Learned estimates of DFT results for real and hypothetical materials (not first-principles results):

| compound | space group | functional | result |
|---|---|---|---|
| K2BeO2(O2) | P4/nmm | ML-DFT (r2SCAN) | estimated direct band gap 3.24 eV |
| BaYLiO3 | P2_1/m | ML-DFT (r2SCAN) | specific heat at constant volume at 298 K 0.440 J/(g K) |